Learned estimates of DFT results for possibly hypothetical materials (not calculations):

* Mo2PbSrO8 (I-4, #82): ML-r2SCAN+rVV10 modulus of rigidity (G) 33.6 GPa
* GaMg31AsPo31 (R3m, #160): ML-HSEsol predicted VBM–CBM gap 1.29 eV
* Cu2HfP2 (P-3m1, #164): ML-DFT (r2SCAN) electron-phonon resistivity at 300 K 22.5 uOhm cm
* a-Si0.95B0.05O1.562N0.276: ML-r2SCAN with HSE06's shift (remark: a learned potential made the glass; this method failed a lab check) predicted optical band gap (Tauc) 6.11 eV
* CaScAgTe3 (P21/m), Ag vacancy: ML-r2SCAN+rVV10 with HSE06 band edges (remark: further charges may be stable) ε(-1/0) − E_v 0.00 eV
* bilayer SnBi2Te4: ML-r2SCAN+rVV10 (remark: this method failed a lab check) work of separation W_sep 0.310 J/m^2
* In0.5Ga0.5As/InAs0.1875P0.8125 on In0.75Ga0.25As(001): ML-HSE06+SOC (remark: this method failed a lab check) E_c(InAs0.1875P0.8125) - E_c(In0.5Ga0.5As) 0.25 eV
* LaCuO2 (01-12) (R-3m) on SnF3 (100) (Fm-3m): ML-r2SCAN+rVV10 (remark: this method failed a lab check) W_sep 0.83 J/m^2
* Ca(001) on CaCO3(10−14) (calcite structure): ML-r2SCAN+rVV10 (remark: this method failed a lab check) W_sep 0.69 J/m^2
* a-B24N43H33 (1.892 g/cm3): ML-r2SCAN+rVV10 (remark: a learned potential made the glass) E 105 GPa
* CrO3 (P63/m), (10-10) surface: ML-r2SCAN+U surface energy σ 0.13 J/m^2
* Ga2Zr2SeS2N (Cmmm, #65): ML-DFT (r2SCAN) electron-phonon resistivity at 300 K 68 uOhm cm
* amorphous Sb79Ta19Y2 oxynitride with 81% N: ML-r2SCAN with HSE06's shift (remark: a learned potential made the glass; this method failed a lab check) predicted optical band gap (Tauc) 2.23 eV
* monolayer SnS2 on WSi2(110): ML-r2SCAN+rVV10 unrelaxed separation energy per unit area 3.17 J/m^2
* AlCsS3 (Cc, #9), S monovacancy: ML-r2SCAN+rVV10 with HSE06 band edges (remark: further charges may be stable) ε(-1/0) − E_v 3.03 eV
* CuAlO2 (01-12) (R-3m) on Gd3BiO3 (001) (C2/m): ML-r2SCAN+rVV10 (remark: this method failed a lab check) W_sep 0.98 J/m^2
* Ga2CaAs2 (R-3m, #166), As-site C: ML-r2SCAN with HSE06 band edges (remark: further charges may be stable) ε(-1/0) − E_v 0.00 eV
* PmBaGe (P213, #198), neutral Pm monovacancy, Pm-rich: ML-DFT (r2SCAN) E_f 1.06 eV
* GeAs4Se8 (F-43m, #216), As–Ge exchange defect, charge: 0: ML-r2SCAN+rVV10 ΔE for site exchange of a nearby atom pair 0.84 eV
* Li2LuV2Ge2BiO13 (I-4m2, #119): ML-DFT (r2SCAN) ε_s 18.3
* amorphous Ge61Mg33La6 oxide: ML-DFT (r2SCAN) (remark: a learned potential made the glass) predicted bandgap with tail states 3.56 eV
* MgAsSe (Pnma, #62), (101) surface plane: ML-DFT (r2SCAN) valence band maximum below the vacuum level 4.79 eV
* AuRh2Mg3 (P4/mmm, #123): ML-DFT (r2SCAN) plasma frequency 5.41 eV
* HfP (P-6m2, #187), (10-11) surface plane: ML-r2SCAN+rVV10 surface energy σ 1.95 J/m^2